# Output of a DFT surrogate for known or invented materials

- NaScO2 (sodium scandium oxide) (R-3m): ML-DFT (r2SCAN) (remark: without LO-TO splitting) highest Γ-point phonon frequency 562 cm⁻¹
- Mg6In6Ag4Pt6S23 (P-1), at T = 300 K: ML-r2SCAN+rVV10 isotope-pure lattice thermal conductivity (LTC) 1.30 W/m·K